compound & method & VBM of AlN relative to CaMg$_2$N$_2$ [eV] \\
\hline
film of AlN(10-10) (P6$_3$mc) on CaMg$_2$N$_2$(10-11) (P-3m1), lattice match 3 & ML-r2SCAN+rVV10 with HSE06 band edges & -1.4 \\